Rough figures, taken from calculations and perturbed at random.

For substitutional Be on the Ga site at the InAs/GaSb(001) interface (impurity sheet density 1.33×10¹⁴ cm⁻²), we find the approximate HSE06 energy to transfer the dopant from the GaSb interior to the interface to be 0.02 eV.
The entry for Ca2Si(001) deposited on Bi2OS2(001) records the approximate r2SCAN+rVV10 with HSE06 band edges barrier height for holes going from Ca2Si to Bi2OS2 as about 1.1 eV.
The approximate r2SCAN result for the upper limit of the migration energy for three-dimensional diffusion of diffusion of interstitial Fe in ordered zinc-blende In0.5Ga0.5As (No. 115, doubly positive, unpaired electrons: 4) (remark: The search reached its limit of time before it had tried every likely hop, so a lower path is likelier than usual) is about 0.6 eV.
The Wad (unrelaxed) that approximate r2SCAN+rVV10 assigns to a Tl(0001) contact to 1L-GaS is about 0.55 J/m2.
Approximate r2SCAN energy to transfer the dopant from the In0.5Ga0.5P interior to the interface for O substituting for As or P at the In0.5Ga0.5P/GaAs(001) interface (impurity sheet density 0.78×10¹⁴ cm⁻²): 0.00 eV.
For the binding energy (neutral defects, positive means attraction) for the H_i-Li_Zn complex in zinc-blende ZnSe, the approximate HSE06 value is about 3.21 eV.
For Sc on Hf's site next to Ta on Hf's site in HfZrO4 (Pc, an ordered alloy) (remark: some electrons of Sc_Hf–Ta_Hf(-4) may be the host's own), the approximate HSE06 metastable transition level ε(4−/3−) measured from the VBM is about 5.1 eV.
The transition level ε(4+/5+) measured from the VBM for the F_O-C_O complex in corundum (alumina) (remark: C_O–F_O(+5) may not be converged; C_O–F_O(+4) may not be converged; the host may rearrange around C_O–F_O(+5)), according to approximate HSE06, is 0.71 eV.
Question: For the V_O-Lu_Hf complex in baddeleyite-type hafnium oxide, what is the lowest energy found at a separation of 3.57 Å relative to the nearest-neighbor pair (charge state +1) in approximate r2SCAN? Answer: 0.26 eV.
We consider C on O's site next to Sc on Zr's site in monoclinic ZrO2 (P21/c), for which the approximate HSE06 metastable transition level ε(3−/2−) measured down from the CBM is about 2.49 eV.
If you need the E(impurity at interface) − E(impurity in bulk Si) for Se incorporated on Ge or Si sites at the boundary between the Ge layer and the underlying Si(001) (impurity sheet density 1.69×10¹⁴ cm⁻²), approximate r2SCAN gives about 0.02 eV.
Next is O as an interstitial at the interface of Ge on Si(111) (1.95×10¹⁴ per cm²), where approximate r2SCAN puts the E(interstitial at interface) − E(main interface site) at about 0.01 eV.
Approximate r2SCAN predicts the energy to transfer the dopant from the Si0.5Ge0.5 interior to the interface for F as an interstitial at the interface of Si0.5Ge0.5 on Ge(001) (1.55×10¹⁴ per cm²) (remark: the alloy is an ordered stand-in) to be -0.11 eV.
Estimated solute-vacancy binding energy (positive = attractive) for vacancy-mediated Zr diffusion on the Ag sublattice in fcc silver (No. 225) (approximate r2SCAN): -0.03 eV.
